ZnMnGe2As3P (P-1) was studied in ML-r²SCAN shifted to the HSE06 gap, where its direct-transition absorption coefficient α(589 nm) equals 17 per μm. Pb2SrSe3 (Immm) was studied in ML-r²SCAN+rVV10 shifted to the HSE06 gap, where its direct-transition absorption coefficient α(589 nm) equals 3 per μm. BaLiSi2MoP5 (P21/c) was studied in ML-r²SCAN shifted to the HSE06 gap, where its direct-transition absorption coefficient α(589 nm) equals 17 per μm. Within ML-r²SCAN+rVV10 shifted to the HSE06 gap, Bi3Mg3La (R-3) is found to have a direct-transition absorption coefficient α(589 nm) of 32 per μm.